Estimates for ideal, clean interfaces

* cubic CoGa(110)/CsCl-type YbPd(110) interface: estimated r2SCAN+rVV10 work of separation 2.44 J/m²
* Fm-3m YP(100) on I4/mmm Y2BiO2(001): estimated r2SCAN+rVV10 work of separation 1.77 J/m²
* Pm-3n Nb3Ge(100) on Pm-3m TiRe(100): estimated r2SCAN+rVV10 work of separation 5.78 J/m²
* D88 Ti5Si3(10-10)/tetragonal InGaSb2(100) [zincblende (110)] interface: estimated r2SCAN+rVV10 (remark: this method failed a lab check: work of separation) work of separation 2.3 J/m²
* perovskite KMgH3(100)/tetragonal AgLaOS(001) interface: estimated r2SCAN+rVV10 work of separation 1.03 J/m²
* hexagonal Mg(10-10)/cubic ZrB12(100) interface: estimated r2SCAN+rVV10 work of separation 2.7 J/m²
* Im-3m W(100) on P6/mmm FeSn(10-10): estimated r2SCAN+rVV10 work of separation 3.43 J/m²
* α-Pt2Si(100)/orthorhombic YGe(010) interface: estimated r2SCAN+rVV10 work of separation 2.75 J/m²
* P4/mbm Mo3B2(201) on P-6m2 MoC(10-10): estimated r2SCAN+rVV10 work of separation 5.02 J/m²
* rock-salt CdO(100)/hexagonal MoSe2(0001) interface: estimated r2SCAN+rVV10 work of separation 0.52 J/m²
* P6/mmm HfB2(0001) on C2/m TaSb2(10-1): estimated r2SCAN+rVV10 work of separation 2.77 J/m²
* film of Al(001) on Al2SiO5(001): estimated r2SCAN+rVV10 (remark: this method failed a lab check: a work of adhesion's change between two substrates) work of separation 0.84 J/m²
* palmierite-type Sr3V2O8(01-12)/rhombohedral KBrO3(11-20) interface: estimated r2SCAN+rVV10 work of separation 0.61 J/m²
* 413 MAX phase AlTi4N3(0001)/orthorhombic LaGaO3(100) interface: estimated r2SCAN+rVV10 (remark: this method failed a lab check: work of separation) work of separation 3.51 J/m²
* orthorhombic Sr2SnS4(100)/cuprite Cu2O(110) interface: estimated r2SCAN+rVV10 work of separation 1.15 J/m²
* cubic YPd3(100)/tetragonal AlInAs2(112) [zincblende (110)] interface: estimated r2SCAN+rVV10 (remark: this method failed a lab check: work of separation) work of separation 2.28 J/m²
* film of Sr(001) on KTaO3(110): estimated r2SCAN+rVV10 (remark: this method failed a lab check: a work of adhesion's change between two substrates) work of separation 1.15 J/m²
* tetragonal Sn(100)/λ-NdBO3(011) interface: estimated r2SCAN+rVV10 (remark: this method failed a lab check: work of separation) work of separation 0.57 J/m²
* C40 TaGe2(0001)/trigonal La2O2Se(0001) interface: estimated r2SCAN+rVV10 (remark: this method failed a lab check: work of separation) work of separation 1.54 J/m²
* orthorhombic Cu3Sn(001)/α-Ta(110) interface: estimated r2SCAN+rVV10 work of separation 3.28 J/m²
* orthorhombic SiS2(010)/spinel MgIn2S4(100) interface: estimated r2SCAN+rVV10 work of separation 0.18 J/m²
* hexagonal ZrNi3(0001)/orthorhombic BaCO3(100) interface: estimated r2SCAN+rVV10 (remark: this method failed a lab check: work of separation) work of separation 0.94 J/m²
* film of Ce(001) on polar orthorhombic hafnia-type HfO2(210): estimated r2SCAN+rVV10 (remark: this method failed a lab check: a work of adhesion's change between two substrates) work of separation 1.82 J/m²
* tetragonal PtS(101)/tetragonal Sr4P2O(001) interface: estimated r2SCAN+rVV10 work of separation 1.2 J/m²
* orthorhombic Y4C5(010)/cubic CeO2(111) interface: estimated r2SCAN+rVV10 (remark: this method failed a lab check: work of separation) work of separation 2.59 J/m²
* hexagonal Mg(0001)/cubic YPt3(111) interface: estimated r2SCAN+rVV10 work of separation 2.63 J/m²
* hexagonal Pt2Ge(11-21)/tetragonal KAgO(101) interface: estimated r2SCAN+rVV10 (remark: this method failed a lab check: work of separation) work of separation 1.34 J/m²
* Co(0001) on SrF2(111) (fluorite structure): estimated r2SCAN+rVV10 (remark: this method failed a lab check: a work of adhesion's change between two substrates) work of separation 0.47 J/m²
* tetragonal SrMoO4(001)/cubic BeSe(100) interface: estimated r2SCAN+rVV10 work of separation 1.18 J/m²
* orthorhombic Ag3Sn(001)/orthorhombic As2SO6(001) interface: estimated r2SCAN+rVV10 (remark: this method failed a lab check: work of separation) work of separation 0.33 J/m²
* I4/mmm WSi2(110) on Pm-3n Nb3Sn(111): estimated r2SCAN+rVV10 work of separation 4.27 J/m²
* orthorhombic TaNi3(010)/InSe(0001) (P6_3/mmc) interface: estimated r2SCAN+rVV10 (remark: this method failed a lab check: work of separation) work of separation 1.55 J/m²